crystal, space group, theory, conduction-band effective mass [m0]
Rb4BrCl3, #12, ML-r2SCAN+rVV10, 0.4
InBrCl2, #2, ML-r2SCAN+rVV10, 0.6
Cs9SbTe3, P4/mmm, ML-r2SCAN+rVV10, 0.3
ErInF6, #225, ML-r2SCAN+rVV10, 0.6
Hf2Ge5I3Cl15, #14, "ML-r2SCAN, without spin-orbit coupling", 3
Ba2SrAs4, #43, ML-r2SCAN+rVV10, 0.6
Cs2GeOS2, C2/m, ML-r2SCAN+rVV10, 0.5
RaUO4, Cmmm, ML-r²SCAN, 16
Sr4LaNbO8, #14, ML-r²SCAN, 1.3
Na6GeO5, #107, ML-r²SCAN, 0.4
Nb2O4(CO3), P-1, ML-r²SCAN, 1.1
Rb8Be9Zn3Sn4Sb16, #72, "ML-r2SCAN+rVV10, without spin-orbit coupling, over all directions", 0.4
CsPdAsS4, #140, ML-r2SCAN+rVV10, 0.8
RbKPdF4, #47, ML-r2SCAN+rVV10, 2.4
Cu2ScGaS4, I-4, ML-r²SCAN, 1.1
C13H20Cl2O5, #15, ML-r2SCAN+rVV10, 9
Sn2SeS3, #6, ML-r2SCAN+rVV10, 0.5
KC3O3N3H3Cl, #194, ML-r²SCAN, 3
In2AlP3, #119, ML-r²SCAN, 0.19
CsSb2P4, P-1, ML-r2SCAN+rVV10, 0.5
Rb2MgNi2S4, #12, ML-r²SCAN, 1.8
Rb3NpSe4, P2/c, ML-r2SCAN+rVV10, 6
Ba11AlP9, #45, ML-r²SCAN, 2.1
La8Ga2Sb2PdS12O7, #1, ML-r²SCAN, 4
Na4Fe2GeSi, #9, ML-r²SCAN, 0.9
Zn3BeSe4, #121, "ML-r2SCAN+rVV10, without spin-orbit coupling, over all directions", 0.16
NiAuF6, Pnna, ML-r2SCAN+U, 4
C7H15NO10Zn, #2, ML-r2SCAN+rVV10, 8
CsKNa2I4, #10, ML-r2SCAN+rVV10, 0.3
Ag2SnTe2Se, #36, "ML-HSE06 with spin-orbit coupling where it matters, over all directions", 0.08
AlNSeBr3, P21/c, ML-r2SCAN+rVV10, 10
Tl10AsPS8Cl4, #1, ML-r2SCAN+rVV10, 1.1